Estimates, from a fitted model

# ML-estimated formation energy [eV atom⁻¹]; ML-estimated compression modulus [GPa]
YbRhO3 = -2.32, 198
O3Br = 0.03, 13.4
Co2GeO4F2 = -1.81, 107
Se0.87Te0.13 = -0.01, 16.4
Re2S3O5F22 = -1.94, 11.1
Cu2Pb = 0.09, 83
Al2V (space group Fd-3m, #227) = -0.25, 124
Sm6MoO11 = -3.50, 149
Rb3Tl2Cd3Cl11 = -1.57, 17.4
RhBr3 (rhodium tribromide) = -0.59, 23.5
Rb2HfBr6 = -1.93, 13.5
K3Nd3As4S16 = -1.10, 25.4
AgPbClO (space group P4/nmm, #129) = -0.88, 38.4
Ir5Se8 = -0.38, 134
LiNO2 = -1.00, 25.7
CoNi5Zr = -0.32, 183
Ho3BI12 = -1.23, 13.1
Eu2Ge2O7 = -2.72, 123
KInMo3O8 = -2.05, 140
LaZrMn2Zn2 = -0.26, 71
Ti2CoNi = -0.40, 153
Cs2WO4 (cesium tungstate) = -2.35, 22.3
Zn2BAs2NO9 = -1.60, 63
EuFeS3 = -1.34, 63